Neural-network predictions for possibly hypothetical materials (not simulated directly):

[ML-DFT (r2SCAN)] zirconium gallium boride Zr5Ga3B (P63/mcm): bulk resistivity at room temperature = 108 micro-ohm cm